Estimated by a model fitted to DFT

| Compound | Symmetry | Case | Theory | Remark | Result |
|---|---|---|---|---|---|
| Si3N4 | - | Br on interstitial sites with charge +3, β-phase | estimated r2SCAN | - | migration barrier 0.54 eV |
| wurtzite AlN | P63mc | Fe on Al's site next to Te on N's site | ML-predicted HSE06 | shallow levels aren't counted | (+2/+1) level measured from the valence band maximum 1.09 eV |
| bixbyite Y2O3 | - | Li on Y's site next to Sc on Y's site | estimated HSE06 | shallow levels aren't counted | transition level above valence band (+1/0) 0.86 eV |
| germanium | - | Bi on Ge's site next to interstitial Fe | estimated HSE06 | - | binding energy (positive if they attract) (Bi_Ge(+1) + Fe_i(0) → Bi_Ge–Fe_i(+1)) 0.05 eV |
| MgO | Fm-3m | substitutional B on the Mg sublattice paired with substitutional In on the Mg sublattice | surrogate HSE06 | shallow levels aren't counted | ε(-1/-2) − E_V 6.3 eV |
| fluorite CeO2 | - | extra, interstitial N atom beside a Ga atom occupying a Ce site | ML-estimated HSE06 | shallow levels aren't counted | 0/-1 thermodynamic level (from VBM) 2.44 eV |
| wurtzite GaN | - | complex of a Nb atom occupying a Ga site and Sc substituting for Ga | surrogate HSE06 | shallow levels aren't counted | transition level above valence band (+2/+1) 2.07 eV |
| β-Ga2O3 | C2/m | complex of P replacing an O atom and a Ni interstitial | surrogate HSE06 | - | pair binding energy (P_O(0) + Ni_i(+1) → P_O–Ni_i(+1)) 1.26 eV |
| c-Si | - | Nb substituting for Si paired with a Mn interstitial | ML-predicted HSE06 | - | reaction energy gain for Nb_Si(+1) + Mn_i(+1) → Nb_Si–Mn_i(+2) 0.25 eV |
| 3C-SiC | F-43m | Ge on Si's site next to interstitial H | ML-HSE06 | - | charge-conserving binding energy for Ge_Si(0) + H_i(+1) → Ge_Si–H_i(+1) 0.13 eV |
| rutile GeO2 | - | N on O's site next to interstitial K | estimated HSE06 | - | binding energy associated with N_O(+3) + K_i(+1) → N_O–K_i(+4) -0.62 eV |
| baddeleyite-type HfO2 | - | complex of substitutional Be on the Hf site and the Fe_i defect at nearest-neighbour separation | surrogate HSE06 | shallow levels aren't counted | (0/-1) level measured from the valence band maximum 3.23 eV |
| alpha-Al2O3 | R-3c | first-neighbour pair formed by the Li-on-Al substitution and one B atom in place of a host Al atom | ML-estimated HSE06 | - | binding energy (positive if they attract) (between neutral defects) 1.11 eV |
| zinc-blende CdTe | - | complex of a C atom occupying a Cd site and a S atom occupying a Te site | surrogate HSE06 | - | Fermi-level-dependent binding energy at mid-gap 0.05 eV |
| zinc-blende BN | - | C occupying one B site with an extra Mn atom between lattice sites as its nearest neighbour | ML-HSE06 | - | energy lowering upon pairing, C_B(-1) + Mn_i(0) → C_B–Mn_i(-1) 2.64 eV |
| tetragonal ZrO2 | - | 0 state of Sn in interstitial configuration | estimated HSE06 | - | hopping barrier for long-range diffusion 1.2 eV |
| C | Fd-3m | interstitial Cu next to Be on the C sublattice | ML-HSE06 | - | binding energy (positive if they attract) (Fermi level at mid-gap) 3.87 eV |
| hexagonal La2O3 | P-3m1 | nearest-neighbor pair of Hf in place of one La atom and Be substituting for La | ML-HSE06 | shallow levels aren't counted | E(0/-2) − E_VBM 4.89 eV |
| cubic GaP | - | 1NN complex of C on the Ga sublattice with substitutional F on the P site | ML-HSE06 | - | binding energy (positive if they attract) (C_Ga(+1) + F_P(+2) → C_Ga–F_P(+3)) 0.6 eV |
| zinc-blende GaAs | F-43m | one Cd atom in place of a host Ga atom with a single Be interstitial as its nearest neighbour | ML-estimated HSE06 | - | binding energy (positive if they attract) (Fermi level at the valence band's top) 0.92 eV |
| CuAu-I ordered InGaAs2 | P-4m2 | Cu on Ga's site next to Zn on In's site, an ordered alloy | ML-predicted HSE06 | shallow levels aren't counted | transition level above valence band (0/-1) 0.11 eV |
| zinc-blende InP | - | Ga on the In sublattice and substitutional Ti on the In site on neighbouring sites | estimated HSE06 | - | binding energy of the pair in charge state 0 -0.03 eV |
| cuprite Cu2O | - | complex of substitutional In on the Cu sublattice and Na replacing a Cu atom | estimated HSE06 | - | fixed-charge binding energy for In_Cu(+1) + Na_Cu(0) → In_Cu–Na_Cu(+1) 0.1 eV |
| litharge-type SnO | - | N occupying one O site immediately neighbouring one Li atom in an interstitial position | surrogate HSE06 | - | binding energy of the 0 complex 0.45 eV |